# Learned estimates of DFT results for real and hypothetical materials (not calculations)

We ran ML-r2SCAN on Ni2Sn5 (P4/mbm) and found that its ε_1 at 633 nm is -14.6.